Neural-network predictions for materials that may not exist (not simulated directly)

Au₃RuCo₂Ca₆ (C2/m, no. 12) | ML-r2SCAN meta-GGA | incompressibility: 47.3 GPa
amorphous Fe65P24Cu11 | ML-r2SCAN meta-GGA (remark: a learned potential made the glass; the modulus is about 15% above a fully relaxed glass's) | tensile modulus: 139 GPa
NaScAs2O7 (C2), interstitial O | an ML model of the study of a defect (r²SCAN, against HSE06's band edges) (remark: further charges may be stable) | ΔH_f of the defect at E_F = E_VBM + E_g/2 in its most favorable growth limit: 2.60 eV
orthorhombic BaSiN₂(010)/rhombohedral RbHoO₂(10-14) heterointerface | ML-r²SCAN+rVV10 with HSE06 band edges (remark: 4f levels left out) | valence band lineup (BaSiN₂ measured from RbHoO₂): 2.12 eV
junction between PbHf₀.₅Zr₀.₅O₃ and SrSnO₃ grown on SrHf₀.₂₅Ti₀.₇₅O₃(001) | an ML model of a dielectric-dependent hybrid+SOC (remark: this method failed a lab check) | conduction band lineup (SrSnO₃ measured from PbZr₀.₅Hf₀.₅O₃): -0.18 eV
GeS (Pnma, no. 62), one germanium and one sulfur atom with their lattice sites swapped, charge: 0 | ML-r²SCAN+rVV10 | site-exchange energy for two neighboring atoms: 2.82 eV
ZrO₂ with a Ru₃Sr overlayer | ML-r2SCAN meta-GGA (remark: a learned potential made the glass) | rigid work of separation: 2.42 J/m2
Tl2Ag2Hg3P2S4 (I41/a) | ML-r²SCAN+rVV10 | electron band mass: 0.202 mₑ